Estimates for ideal, clean interfaces

ML-predicted r²SCAN+rVV10 run on orthorhombic K2S3(110) covered by cubic SrF2(111) finished: work of separation = 0.3 J/m²
ML-predicted r²SCAN+rVV10 run on rock-salt CdO(100) covered by trigonal ZrSe2(0001) finished: work of separation = 0.5 J/m²
ML-predicted r²SCAN+rVV10 run on trigonal MgI2(0001) covered by hexagonal LaGa2(0001) (remark: this method failed a lab check: work of separation) finished: work of separation = 0.7 J/m²
ML-predicted r²SCAN+rVV10 run on orthorhombic AlInN2(100) [wurtzite (11-20)] covered by orthorhombic CaAg(001) (remark: this method failed a lab check: work of separation) finished: work of separation = 2 J/m²
ML-predicted r²SCAN+rVV10 run on orthorhombic Sc2Se3(001) covered by bcc Mo(111) (remark: this method failed a lab check: work of separation) finished: work of separation = 1.9 J/m²
ML-predicted r²SCAN+rVV10 run on hexagonal Ti2GaC(0001) covered by hexagonal C(0001) finished: work of separation = 2.3 J/m²
ML-predicted r²SCAN+rVV10 run on α-Th(110) covered by tetragonal Ta5Si3(101) finished: work of separation = 3.4 J/m²
ML-predicted r²SCAN+rVV10 run on Pm-3m NiAl(110) on I4/mmm WSi2(101) finished: work of separation = 3.5 J/m²
ML-predicted r²SCAN+rVV10 run on layered LiNbO2(0001) covered by α-BiTaO4(010) finished: work of separation = 1.4 J/m²
ML-predicted r²SCAN+rVV10 run on bcc Na(111) covered by antiperovskite Ti3AlC(100) finished: work of separation = 0.9 J/m²
ML-predicted r²SCAN+rVV10 run on P-3m1 BaMg2Bi2(10-11) on Pmc21 AlGaN2(110) [wurtzite (10-10)] finished: work of separation = 1.2 J/m²
ML-predicted r²SCAN+rVV10 run on orthorhombic K2Se3(010) covered by cubic ZrB12(100) (remark: this method failed a lab check: work of separation) finished: work of separation = 2.1 J/m²